Machine-learning estimates, not calculations

## P-3m1 Ti2O(10-10) on Imm2 SrSi6N8(100)
ML-estimated r2SCAN+rVV10 results
remark: this method failed a lab check: work of separation
separation work: 4.5 J m-2

## cubic TmAu (100)/tetragonal TaMoN (001) junction
ML-estimated r2SCAN+rVV10 results
separation work: 2.5 J m-2

## cubic MgRh2O4 (111)/scheelite-type CaWO4 (101) junction
ML-estimated r2SCAN+rVV10 results
separation work: 1.7 J m-2

## R-3m Pt3Te4(0001) on Fm-3m Th(100)
ML-estimated r2SCAN+rVV10 results
separation work: 2.1 J m-2

## A15 W (100)/cubic LaCd (100) junction
ML-estimated r2SCAN+rVV10 results
separation work: 3.2 J m-2

## Pm-3m ZrRh3(110) on P21/m TaSe3(001)
ML-estimated r2SCAN+rVV10 results
separation work: 2.2 J m-2

## cubic LaPb3 (110)/TaN (10-10) [P-62m] junction
ML-estimated r2SCAN+rVV10 results
separation work: 2.5 J m-2

## cubic ScPd3 (100)/hexagonal Al5C3N (0001) junction
ML-estimated r2SCAN+rVV10 results
remark: this method failed a lab check: work of separation
separation work: 2.2 J m-2

## B2 LiTl (110)/B1 NaH (100) junction
ML-estimated r2SCAN+rVV10 results
remark: this method failed a lab check: work of separation
separation work: 0.5 J m-2

## Mo(110) on Si-ended Ti3SiC2(0001) (312 MAX structure)
ML-estimated r2SCAN+rVV10 results
remark: this method has passed no lab check, and failed one on pairs that react
ideal work of separation (W_sep): 4.7 J m-2

## Zr(0001) on V-ended SrVO3(001) (cubic perovskite structure)
ML-estimated r2SCAN+rVV10 results
remark: this method has passed no lab check, and failed one on pairs that react
ideal work of separation (W_sep): 3.6 J m-2

## B32 LiGa (110)/tetragonal BaZrN2 (001) junction
ML-estimated r2SCAN+rVV10 results
remark: this method failed a lab check: work of separation
separation work: 0.9 J m-2